Approximate values: calculated results with some random noise added.

Method: approximate r2SCAN; property: GB segregation energy E_seg per defect; structure: the Co Σ5(310) GB with S_i (site 1) + B_i (site 3); value: -2.02 eV.
As for In(Si)–C(i) in elemental silicon, the E_bind (Fermi level at the valence band maximum, positive means attraction) with approximate HSE06 comes out at 1.20 eV.
As for Li on Zn's site next to interstitial F in InGaZnO4 (P2/m, an ordered alloy) (remark: Li_Zn–F_i(0) can rearrange into a lower defect; Li_Zn–F_i can rearrange into a lower defect; F_i can rearrange into a lower defect), the E_bind (neutral defects, positive means attraction) with approximate HSE06 comes out at 0.63 eV.
The approximate HSE06 result for the metastable (+5/+4) CTL above the VBM of N(O)–H(i) in bixbyite indium sesquioxide (No. 206) (remark: N_O–H_i(+4) may not be converged) is about 0.32 eV.
The predicted n-SBH change for Si-site Sn at the junction of amorphous Ti0.50(Si,Ge)0.50 with Si0.5Ge0.5 (wide sample no. 1, plane 2, site no. 1, local environment: 3 Ge, 1 Si), using approximate r2SCAN (VASP, relaxed, force limit: 0.01), is about -0.09 eV.
This section concerns vacancy-assisted diffusion of substitutional W on Ge sites in rutile germanium oxide (q=-2), whose energy barrier for migration along [0 0 1] in approximate r2SCAN is 4.86 eV.
Our approximate r2SCAN (VASP, relaxed) estimate of the n-SBH change for wide sample 9 of the a-Ti0.50(Si,Ge)0.50/Si0.5Ge0.5 contact stack with one Si atom of the amorphous film (site 37, adjacent to 6 Ti and 1 Si) replaced by Se is about -0.09 eV.
In this work, the shift of the VBO and CBO (Al0.25Ga0.75N − GaN) for interfacial N-site Te in the Al0.25Ga0.75N/GaN(0001) heterostructure (2.85 × 10¹⁴ atoms per square centimeter) at the approximate r2SCAN level is about 0.11 eV.
System: vacancy-assisted diffusion of substitutional Ti on Zr sites in monoclinic zirconium oxide (q=-4); functional: approximate r2SCAN; energy barrier for migration along [0 0 1]: 2.40 eV.
[approximate HSE06] The site energy w.r.t. the main interface site (substituting for As, 1st Al0.25Ga0.75As atomic layer) for interfacial As-site O in the Al0.25Ga0.75As/GaAs(001) heterostructure (1.56 × 10¹⁴ atoms per square centimeter) is 0.0 eV.
Approximate r2SCAN with HSE06 band edges predicts the n-SBH for a gadolinium diboride/O-terminated diamond(110) Schottky contact (remark: this method failed its lab check; 4f levels left out) to be about 2.62 eV.
The short answer is that the approximate HSE06 segregation energy from bulk GaAs for interfacial As-site Bi in the Al0.5Ga0.5As/GaAs(001) heterostructure (1.56 × 10¹⁴ atoms per square centimeter) is about 0.0 eV.
For a system consisting of Hf(Al)–H(i) in alpha-aluminium oxide (No. 167), the approximate r2SCAN metastable (+2/+1) CTL above the VBM is 4.31 eV.
If approximate HSE06 is used for Zr(Si)–Na(i) in low quartz (silicon dioxide), the resulting E_bind (neutral defects, positive means attraction) is about 1.16 eV.
The approximate HSE06 E_bind (neutral defects, positive means attraction) for Ga(Si)–S(Si) in elemental silicon is about 1.55 eV.
The approximate HSE06 prediction for the E_bind (neutral defects, positive means attraction) of F(O)–Si(Hf) in m-hafnium dioxide is 1.65 eV.
Next is the O interstitial at the interface between Ge and the Si(110) substrate (1.59 × 10¹⁴ atoms per square centimeter), where approximate HSE06 puts the segregation energy relative to bulk germanium at -1.59 eV.
The approximate r2SCAN prediction for the energy barrier for migration along [0 0 1] of Na(i) migration in rutile germanium oxide (q=+1) is about 0.19 eV.
